Surrogate-model predictions

Compound  Method  Remark  Interfacial work of separation [J/m²]
Pnma Cr3C(010) on I-42d CuGaSe2(101)  ML-estimated r2SCAN+rVV10  this method failed a lab check: work of separation  3
P63/mcm Zr5Al3C(10-11) on P4/mmm FePt(001)  ML-estimated r2SCAN+rVV10  -  4.2
C2/m Sr2Ru3O10(10-1) on Pnma FeB(001)  ML-estimated r2SCAN+rVV10  -  3.5
P-6m2 MoP(0001) on Pnma SrRuO3(100)  ML-estimated r2SCAN+rVV10  -  3.1
Pm-3m HfIr3(100) on P41212 TeO2(100)  ML-estimated r2SCAN+rVV10  this method failed a lab check: work of separation  3.1
Pm-3m ScRh3(110) on Fm-3m Ca(111)  ML-estimated r2SCAN+rVV10  -  2.9
R32 Ni3S2(10-11) on Im-3m Ta(100)  ML-estimated r2SCAN+rVV10  -  3.8
P4/mmm CoPt(001) on Fm-3m Rh2P(100)  ML-estimated r2SCAN+rVV10  -  5
Im-3m W(110) on C2/m TaAs2(10-1)  ML-estimated r2SCAN+rVV10  -  3
Im-3m Na(111) on Pm-3m ScAl3(111)  ML-estimated r2SCAN+rVV10  -  1
Fm-3m Cu(111) on Pnma Ir2Si(001)  ML-estimated r2SCAN+rVV10  -  3.3
Ta-ended TaN(10−11) (tungsten carbide structure) covered by CuAu(101)  ML-estimated r2SCAN+rVV10  this method has passed no lab check, and failed one on pairs that react  3.5
TaC(110) (rock salt type) covered by Ce(001)  ML-estimated r2SCAN+rVV10  this method has passed no lab check, and failed one on pairs that react  4.5
Fm-3m ZrN(100) on Fm-3m Li3Sb(100)  ML-estimated r2SCAN+rVV10  this method failed a lab check: work of separation  1.4
Cmcm TiSi2(001) on Pm-3m PrHg(100)  ML-estimated r2SCAN+rVV10  -  2.4
R-3m SrCN2(01-12) on P21/c LaTaO4(100)  ML-estimated r2SCAN+rVV10  -  1.4
I-42m V3S(110) on Fm-3m BaS(100)  ML-estimated r2SCAN+rVV10  this method failed a lab check: work of separation  1
Fm-3m AcH2(111) on Fm-3m Ag(100)  ML-estimated r2SCAN+rVV10  -  1.6
Fm-3m ZrC(100) on P6/mmm NbAu2(10-11)  ML-estimated r2SCAN+rVV10  -  2.6
P42/nmc ZrO2(100) on R-3c Fe2O3(01-12)  ML-estimated r2SCAN+rVV10  -  1.9
I4/mmm ZrAl3(001) on R-3m Ba2NF(10-14)  ML-estimated r2SCAN+rVV10  this method failed a lab check: work of separation  1.6
Fm-3m Ag(110) on Fm-3m YSe(100)  ML-estimated r2SCAN+rVV10  -  1.3
Fm-3m Ir(100) on I4/mcm Ni2B(110)  ML-estimated r2SCAN+rVV10  -  4.9
WO2(100) (tugarinovite type) covered by La(111)  ML-estimated r2SCAN+rVV10  this method has passed no lab check, and failed one on pairs that react  2.2
I4/mmm Pt2Si(112) on P-3m1 TiTe2(0001)  ML-estimated r2SCAN+rVV10  -  0.9
Sr-ended SrVO3(001) (cubic perovskite type) covered by Co(0001)  ML-estimated r2SCAN+rVV10  this method has passed no lab check, and failed one on pairs that react  1.3
HfO2(−111) (baddeleyite structure) covered by Al(111)  ML-estimated r2SCAN+rVV10  this method failed a lab check: a work of adhesion's change between two substrates  1
P21/m TiS3(001) on Fd-3m Ge(110)  ML-estimated r2SCAN+rVV10  -  0.6
I41md TaP(101) on Fm-3m Rh(110)  ML-estimated r2SCAN+rVV10  -  4.6
Fm-3m TbTe(100) on F-43m CdSe(100)  ML-estimated r2SCAN+rVV10  this method failed a lab check: work of separation  0.9
Cc Ga2Se3(010) on Cmce BaB2Se6(001)  ML-estimated r2SCAN+rVV10  -  0.3
Fd-3m Fe3O4(111) on P63/mmc Hf2S(0001)  ML-estimated r2SCAN+rVV10  -  3.2